Nd2O3(0001) surface (No. 164) by ML-RPBE → adsorption energy of CO by RPBE -0.17 eV
Zr5Ge3 (I4/mcm), (100) surface by ML-RPBE → adsorption energy of OH by RPBE -2.34 eV
SnZnMg5(001) surface (No. 123) by ML-r²SCAN → adsorption energy of F by r2SCAN -2.24 eV
SnZr4N2S(0001) surface (No. 187) by ML-RPBE → adsorption energy of OH by RPBE -2.15 eV
B15AsSe16(101) surface (No. 8) by ML-RPBE → adsorption energy of N by RPBE 0.47 eV
Rh4BaNaAs4(111) surface (No. 65) by ML-r²SCAN → adsorption energy of C by r2SCAN 2.95 eV
SnGa2Te(114) surface (No. 122) by ML-r²SCAN → adsorption energy of OH by r2SCAN -0.41 eV
Nb2O3 (P4), (110) surface by ML-r²SCAN → adsorption energy of O by r2SCAN -2.06 eV
RhInSn (Fmmm), (111) surface by ML-RPBE → adsorption energy of N by RPBE 1.28 eV
TiPdGe (P4/nmm), (111) surface by ML-RPBE → adsorption energy of H by RPBE -0.35 eV
Yb3Ge5(20-21) surface (No. 189) by ML-RPBE → adsorption energy of NH2 by RPBE -0.57 eV
Fe4Ta4Ge7(100) surface (No. 139) by ML-BEEF-vdW, on RPBE's structures → adsorption energy of H by BEEF-vdW -0.76 eV
Ir6In5B2 (P-62m), (20-21) surface by an ML model of the study of adsorption in HSE06+D4 (starting from r²SCAN+rVV10's structures) → adsorption energy of H by HSE06+D4 -0.95 eV
SiNi4As4Pd6(221) surface (No. 123) by ML-BEEF-vdW, on RPBE's structures → adsorption energy of H by BEEF-vdW -0.28 eV
Ca9Pr10U2Mn3 (P-3), (01-11) surface by ML-r²SCAN → adsorption energy of CO by r2SCAN -2.75 eV
Ra2GeO4(114) surface (No. 139) by ML-RPBE → adsorption energy of C by RPBE 4.33 eV